Crystal & Space group & Theory & ΔH$_f$ [eV/atom] \\
\hline
tetragonal InPt$_5$Sc$_4$ & P4/mmm, no. 123 & ML-r²SCAN & -1.18 \\
orthorhombic Be$_2$SnSe$_3$ & Cmc2$_1$, no. 36 & ML-r²SCAN+rVV10 & -0.67 \\
orthorhombic Ni$_6$Mg$_5$Ge & Immm, no. 71 & ML-r²SCAN & -0.17 \\
Si5Sn3C & Pbcn & ML-r²SCAN & 0.12 \\